Surrogate-model predictions

## GaAs(110) (F-43m) covered by InS(100) (Pnnm)
estimated r²SCAN+rVV10 results
work of separation: 0.78 J/m²

## Sr2NBr(10-14) (R-3m) covered by Ho(0001) (P6_3/mmc)
estimated r²SCAN+rVV10 results
remark: this method failed a lab check: work of separation
work of separation: 1.2 J/m²

## interface between Ga(010) and SnO(001)
estimated r²SCAN+rVV10 results
remark: this method failed a lab check: a work of adhesion's change between two substrates
work of separation: 0.4 J/m²

## interface between Pd(001) and LiGaO2(010)
estimated r²SCAN+rVV10 results
remark: this method failed a lab check: a work of adhesion's change between two substrates
work of separation: 1.49 J/m²

## LiCl(100) (Fm-3m) covered by Na(110) (Im-3m)
estimated r²SCAN+rVV10 results
remark: this method failed a lab check: work of separation
work of separation: 0.23 J/m²

## BaMg2As2(10-11) (P-3m1) covered by Mo(100) (Im-3m)
estimated r²SCAN+rVV10 results
remark: this method failed a lab check: work of separation
work of separation: 1.57 J/m²

## P63/mmc PtSn(10-11) on P42/mnm MgF2(110)
estimated r²SCAN+rVV10 results
remark: this method failed a lab check: work of separation
work of separation: 0.66 J/m²

## SrPd2(100) (Fd-3m) covered by NiS(11-20) (R3m)
estimated r²SCAN+rVV10 results
work of separation: 2.37 J/m²

## MoP(10-10) (P-6m2) covered by PtCoO2(0001) (R-3m)
estimated r²SCAN+rVV10 results
work of separation: 5.3 J/m²

## interface between Pt(001) and LaGaO3(010)
estimated r²SCAN+rVV10 results
remark: this method failed a lab check: a work of adhesion's change between two substrates
work of separation: 2.19 J/m²

## SrNb4O6(001) (P4/mmm) covered by YCu5(10-10) (P6/mmm)
estimated r²SCAN+rVV10 results
work of separation: 1.91 J/m²

## TaSb2(001) (C2/m) covered by NiSb2(010) (Pnnm)
estimated r²SCAN+rVV10 results
work of separation: 2.13 J/m²

## PtCoO2(01-12) (R-3m) covered by Tm(10-11) (P6_3/mmc)
estimated r²SCAN+rVV10 results
work of separation: 4.67 J/m²

## BP(100) (F-43m) covered by TaN(100) (Fm-3m)
estimated r²SCAN+rVV10 results
remark: this method failed a lab check: work of separation
work of separation: 3.31 J/m²

## P63/m Nb3Se4(10-10) on Cmcm CsCuO(100)
estimated r²SCAN+rVV10 results
remark: this method failed a lab check: work of separation
work of separation: 1.01 J/m²

## AlAsO4(0001) (P3_121) covered by B(10-11) (R-3m)
estimated r²SCAN+rVV10 results
work of separation: 2.96 J/m²

## Li2Te(110) (Fm-3m) covered by InI(010) (Cmcm)
estimated r²SCAN+rVV10 results
work of separation: 0.39 J/m²

## F-43m AlSb(110) on Fm-3m SrO(100)
estimated r²SCAN+rVV10 results
work of separation: 0.68 J/m²

## HfB2(0001) (P6/mmm) covered by NbRh3(100) (Pm-3m)
estimated r²SCAN+rVV10 results
work of separation: 6.33 J/m²

## SiO2(01-11) (P3_221) covered by Ta(100) (Im-3m)
estimated r²SCAN+rVV10 results
remark: this method failed a lab check: work of separation
work of separation: 2.77 J/m²

## ZnF2(100) (P4_2/mnm) covered by Mo2N(001) (I4_1/amd)
estimated r²SCAN+rVV10 results
remark: this method failed a lab check: work of separation
work of separation: 1.55 J/m²

## BaCO3(001) (Pnma) covered by Ti8C5(0001) (R-3m)
estimated r²SCAN+rVV10 results
remark: this method failed a lab check: work of separation
work of separation: 1.2 J/m²

## CoSi(100) (P2_13) covered by Sc3InN(100) (Pm-3m)
estimated r²SCAN+rVV10 results
work of separation: 3.68 J/m²

## P4/mmm TiAl(001) on P312 SrGeTeO6(11-20)
estimated r²SCAN+rVV10 results
remark: this method failed a lab check: work of separation
work of separation: 5.16 J/m²

## YAg(110) (Pm-3m) covered by MoO2(100) (P2_1/c)
estimated r²SCAN+rVV10 results
work of separation: 2.65 J/m²

## I-42d AgInS2(110) on I-42d AgGaSe2(110)
estimated r²SCAN+rVV10 results
work of separation: 1 J/m²

## Pbam PbZrO3(001) on R-3m CuCrO2(1-102)
estimated r²SCAN+rVV10 results
work of separation: 1.8 J/m²

## ZnCl2(010) (Pna2_1) covered by HoHg(110) (Pm-3m)
estimated r²SCAN+rVV10 results
remark: this method failed a lab check: work of separation
work of separation: 1.5 J/m²

## ZrTe(10-11) (P-6m2) covered by CoPt(100) (P4/mmm)
estimated r²SCAN+rVV10 results
work of separation: 3.86 J/m²

## NaScO2(10-14) (R-3m) covered by YIr2(110) (Fd-3m)
estimated r²SCAN+rVV10 results
remark: this method failed a lab check: work of separation
work of separation: 1.14 J/m²

## TaP(101) (I4_1md) covered by NiSi2(111) (Fm-3m)
estimated r²SCAN+rVV10 results
work of separation: 2.41 J/m²

## ScNbO4(010) (P2/c) covered by Co(111) (Fm-3m)
estimated r²SCAN+rVV10 results
remark: this method failed a lab check: work of separation
work of separation: 1.11 J/m²